# Approximate values from a learned model for real and hypothetical materials (not calculations)

formula  theory  remark  formation energy [eV/atom]
a-N47Zr31C22 (density 3.372 g/cm³)  ML-r2SCAN+rVV10  a learned potential made the glass  -0.65